Estimates for ideal, clean interfaces

| crystal | method | work of separation per unit area [J/m2] |
|---|---|---|
| NiAl(110) [Pm-3m]/HfIr3(100) [Pm-3m] interface | ML-r²SCAN+rVV10 | 4.93 |